Machine-learning estimates, not calculations

Calculations on cubic FeSi(110) grown on rhombohedral B6As(0001) with surrogate r²SCAN+rVV10 yield a work of separation of 2.9 J/m².
With surrogate r²SCAN+rVV10, we obtain for cubic Au(100) grown on cubic PbSe(100) (remark: this method failed a lab check: work of separation) a work of separation of 1.1 J/m².
With surrogate r²SCAN+rVV10, we obtain for I4/mcm TiSb2(110) on Pm-3m NbRh3(110) a work of separation of 3.5 J/m².
Calculations on hexagonal Tm(10-10) grown on tetragonal MnIr(112) with surrogate r²SCAN+rVV10 yield a work of separation of 3.8 J/m².